Machine-learning estimates, not calculations

[ML-estimated r²SCAN+rVV10] I4/mmm TiAl3(001) on an I4/mmm Sr4P2O(001) substrate (remark: this method failed a lab check: work of separation): work of separation (WoS) = 1.02 J/m²